Neural-network predictions for real and hypothetical materials (not simulated directly)

- Ba3(BO3)As (No. 194), Si dopant on a B site: ML-DD-RSH-CAM (remark: further charges may be stable) acceptor ionization energy (0/−) 1.52 eV
- Sr3In2P4 (No. 15), P self-interstitial: ML-r²SCAN with HSE06 band edges (remark: further charges may be stable) acceptor ionization energy (0/−) 0.73 eV
- BeS (F-43m), N on S's site: ML-r²SCAN with HSE06 band edges (remark: further charges may be stable) acceptor ionization energy (0/−) 0.49 eV
- ZnSnN2 (No. 122), Cu dopant on a Zn site: ML-DFT-HSE06 (remark: further charges may be stable) acceptor ionization energy (0/−) 1.09 eV